Machine-learning estimates, not calculations

Task: estimate the ML-HSE06 result for the Hf(i)–Fe(Hf) pair in monoclinic HfO2.
Answer: E_b (Fe(Hf)′′ + Hf(i)^•• -> (Fe(Hf)–Hf(i))^×, positive = bound) 2.38 eV